* tetragonal Ba3MgTe4 (P4/mmm): ML-r²SCAN+rVV10 C33 78 GPa